Machine-learning estimates, not calculations

We ran estimated r2SCAN+rVV10 on a film of MnIr(101) [P4/mmm] on Mo(110) [Im-3m] and found that its work of separation is 4.7 J/m².

We ran estimated r2SCAN+rVV10 on a film of AlB2(10-11) [P6/mmm] on CaMgC2O6(21-34) [R-3] (remark: this method failed a lab check: work of separation) and found that its work of separation is 0.7 J/m².

When P63/mmc TiSe(10-10) on R3m InSe(0001) is calculated with estimated r2SCAN+rVV10 (remark: this method failed a lab check: work of separation), the work of separation is 0.2 J/m².

When a film of ScPt(111) [Pm-3m] on ZrTe5(010) [Cmcm] is calculated with estimated r2SCAN+rVV10, the work of separation is 1.5 J/m².